Properties predicted by machine learning for real and hypothetical materials.

| crystal | functional | remark | elastic modulus [GPa] |
|---|---|---|---|
| amorphous B45Al29Si26 oxide | ML-r2SCAN+rVV10 | a learned potential made the glass | 55 |
| a-HfSrOx (Hf:Sr = 82:18) | ML-r2SCAN+rVV10 | a learned potential made the glass | 124 |
| amorphous Al31Hf30Sc22Mg17 oxide | ML-r2SCAN+rVV10 | a learned potential made the glass | 142 |
| a-Ge–Si–Te–Se (13 at.% Ge, 28 at.% Si, 47 at.% Te and 12 at.% Se) | ML-r2SCAN+rVV10 | a learned potential made the glass | 19.9 |